# Neural-network predictions for possibly hypothetical materials

Within ML-r2SCAN+rVV10, Y₂RhIr (No. 160) is found to have a plasma frequency of 2.72 eV.
amorphous TeMgOx (Te:Mg = 72:28) was studied in ML-DFT (r2SCAN) (remark: a learned potential made the glass), where its predicted gap with tail states equals 2.46 eV.
rhombohedral perovskite-type LaAlO₃(101̄4) with a Sb(0001) overlayer was studied in ML-r2SCAN+rVV10 with HSE06 band edges, where its electron barrier equals 2.03 eV.
Within ML-DFT (r2SCAN), a neutral oxygen-site vacancy in Cu₂MoO₅ (No. 2) (O-rich) is found to have a formation energy of 2.46 eV.
Within ML-DFT (r2SCAN), Y₂Rh₂Ga (No. 15) is found to have a predicted band gap of 0.00 eV.
Within ML-r2SCAN, quasi-harmonic to first order, NiFe₂ (No. 65) is found to have a mean linear thermal expansion at 300 K by r2SCAN of 11.2 10⁻⁶/K.
The (701) surface of LaMg4Bi2 (P42/mnm) was studied in ML-DFT (r2SCAN), where its work function equals 3.50 eV.
the TiS₃(001) (P2₁/m)/YNbO₄(010) (C2/c) interface was studied in ML-r2SCAN+rVV10 (remark: this method failed a lab check), where its work of separation equals 0.35 J/m².
Sc₅Ge₄Se₁₄ (No. 12) was studied in ML-r2SCAN+rVV10, where its bulk modulus equals 30.0 GPa.
Within ML-DFT (r2SCAN), Ba6Pm24HfMg3Zr (Imm2) is found to have a formation energy of 0.06 eV/atom.
Within ML-r2SCAN with HSE06 band edges, the Hf₂Au/AlSb(110) interface (remark: this method failed a lab check) is found to have an electron barrier of 0.79 eV.
Within ML-DFT (r2SCAN), HfNF (No. 166) is found to have an electron effective mass of 0.97 m_e.
F on O's site in Ga2O3 (R-3c) was studied in ML-hybrid DFT (HSE06) (remark: further charges may be stable), where its transition level above valence band (+1/0) equals 4.64 eV.
Within ML-DFT (r2SCAN), the KNa₂VS₄(101) surface (No. 121) is found to have an ionization potential of 4.75 eV.
the β-Al₀.₅In₀.₅GaO₃/β-Al₁.₂₅Ga₀.₇₅O₃ heterojunction (substrate: β-Al₀.₅In₀.₂₅Ga₁.₂₅O₃(010)) was studied in an ML model of a dielectric-dependent hybrid+SOC (remark: this method failed a lab check), where its hole barrier from the first layer into the second equals 0.28 eV.
Within ML-r2SCAN+rVV10, TlAlS3 (Cc) is found to have a mean lattice thermal conductivity with one isotope of each element at 300 K by the Boltzmann equation in r2SCAN of 0.69 W/(m K).
amorphous SiYAlOx (Si:Y:Al = 70:16:14) was studied in ML-DFT (r2SCAN) (remark: a learned potential made the glass), where its formation energy equals -3.07 eV/atom.
Within ML-r2SCAN+rVV10, amorphous Ta68Cu25Ti7 oxide (remark: a learned potential made the glass) is found to have a Young's modulus of 92 GPa.
Ti at infinite dilution in gold (No. 225) was studied in ML-DFT (r2SCAN), where its heat of solution from its element equals -1.16 eV.
Ti₃Ag₃B₇OsRh (No. 2) was studied in ML-DFT (r2SCAN), where its plasma frequency equals 2.69 eV.
amorphous Zr-Hf-O-N (cation ratio Zr:Hf = 76:24, N/(N+O) = 0.27) was studied in ML-r2SCAN with HSE06's shift (remark: a learned potential made the glass; this method failed a lab check), where its predicted Tauc gap equals 3.47 eV.
Within ML-DFT (r2SCAN), Zn in Ir at 550 K is found to have a free energy of segregation to grain boundaries of -0.32 eV.
Within an ML model of a learned potential, amorphous Si–Sb–S (17 at.% Si, 8 at.% Sb and 75 at.% S) is found to have a density of 2.18 g/cm³.
TiN(100) (Fm3̄m)/CuInSe₂(110) (I4̄2d), coincidence cell 2 was studied in ML-r2SCAN+rVV10 with HSE06 band edges (remark: this method failed a lab check), where its electron barrier equals 0.00 eV.